Values estimated by a neural network (not calculations)

Q: What does ML-r2SCAN with hybrid band edges give for a La<sub>0.8</sub>Hf<sub>0.2</sub>O<sub>1.6</sub> gate dielectric on monolayer MoTe<sub>2</sub> (remark: a learned potential made the glass; this method failed a lab check)?
A: The electron barrier is 3.12 eV.

Task: estimate the ML-HSE06 result for antisite magnesium on the nitrogen sublattice in magnesium cyanamide (R-3m) (remark: further charges may be stable).
Answer: transition level above valence band (+1/0) 3.18 eV

Q: What does ML-r2SCAN+rVV10 give for 63.3Nb<sub>2</sub>O<sub>5</sub>-20.2La<sub>2</sub>O<sub>3</sub>-16.5ZnO glass (mol%) (remark: a learned potential made the glass)?
A: The density is 5.02 g/cm³.

Task: estimate the ML-r²SCAN result for Na2HI (P4/nmm).
Answer: bulk modulus 18.0 GPa

Task: estimate the ML-r²SCAN result for Zr<sub>6</sub>Mn<sub>9</sub>Al<sub>2</sub>Ni (F-43m).
Answer: shear modulus 74 GPa

Task: estimate the ML-r2SCAN with HSE06 band edges result for antisite sulfur on the mercury sublattice in Y<sub>2</sub>HgS<sub>4</sub> (Pnma) (remark: further charges may be stable).
Answer: transition level above valence band (+1/0) 0.85 eV

Task: estimate the ML-r2SCAN+rVV10 with HSE06 band edges result for GdTaO<sub>4</sub>(010)/BAs(110) (remark: 4f levels left out).
Answer: valence offset (film less substrate) -4.16 eV

Task: estimate the ML-r²SCAN result for Bi<sub>3</sub>O<sub>4</sub>Cl (P2/c) (temperature: 300).
Answer: mean lattice thermal conductivity with one isotope of each element at 300 K by the Boltzmann equation in r2SCAN 1.28 W/(m K)

Task: estimate the ML-r²SCAN result for Sc<sub>4</sub>Fe<sub>4</sub>Te<sub>3</sub>Se<sub>9</sub> (Ibam).
Answer: bulk modulus 38.4 GPa

Q: What does ML-r²SCAN give for Mn<sub>8</sub>O<sub>9</sub>(001) surface (C2/m)?
A: The surface energy is 0.82 J/m².

Task: estimate the ML-HSE06 result for CaNiSi<sub>2</sub>B<sub>4</sub> (Cmcm).
Answer: predicted band gap 0.00 eV

Task: estimate the ML-r²SCAN result for Ra2CaPtO6 (Fm-3m) (remark: without LO-TO splitting).
Answer: highest zone-center phonon frequency 704 cm⁻¹

Q: What does ML-r²SCAN give for InGe<sub>3</sub> (R-3m)?
A: The plasma frequency is 4.35 eV.

Task: estimate the ML-r²SCAN result for CoCa<sub>2</sub>Ir<sub>8</sub> (C2/m).
Answer: formation energy -0.21 eV per atom

Task: estimate the ML-r²SCAN result for the dilute limit of Mo doping in aluminum (P6<sub>3</sub>/mmc).
Answer: heat of solution from its element -0.71 eV

Task: estimate the ML-r²SCAN result for AlTaWO<sub>7</sub> (P-1).
Answer: static dielectric constant 20.8

Q: What does ML-r²SCAN give for anhydrous borax(201) surface (P-1)?
A: The ionization potential is 5.99 eV.

Task: estimate the ML-r2SCAN+rVV10 result for Cs<sub>5</sub>SrTiTaSe<sub>8</sub>(010) surface (Pc).
Answer: surface energy 0.28 J/m²

Task: estimate the ML-HSE06 result for Si<sub>0.84</sub>Sc<sub>0.16</sub>O<sub>1.42</sub>N<sub>0.333</sub> glass (remark: a learned potential made the glass).
Answer: predicted gap with tail states 4.60 eV

Task: estimate the ML-HSE06 + spin-orbit coupling result for Zn0.5Cd0.5Te/Hg0.5625Zn0.4375Te on CdSe0.6875Te0.3125(001) (remark: this method failed a lab check).
Answer: hole barrier from the first layer into the second -0.30 eV

Task: estimate the ML-r2SCAN+rVV10 result for S<sub>18</sub>Ge<sub>39</sub>Te<sub>43</sub> glass (remark: a learned potential made the glass).
Answer: Young's modulus 24.7 GPa

Q: What does ML-r²SCAN give for Ca<sub>2</sub>La<sub>2</sub>Y<sub>3</sub> (Cmmm)?
A: The plasma frequency is 2.01 eV.

Q: What does ML-HSE06 + spin-orbit coupling give for Al0.75Ga0.25As0.375Sb0.625/MgS0.3125Se0.6875 on InP(001) (remark: this method failed a lab check)?
A: The hole barrier from the first layer into the second is 2.33 eV.

Q: What does ML-r2SCAN with hybrid band edges give for a Ta<sub>0.7</sub>Mg<sub>0.3</sub>S<sub>2.05</sub> gate dielectric on monolayer WSe<sub>2</sub> (remark: a learned potential made the glass; this method failed a lab check)?
A: The electron barrier is 0.37 eV.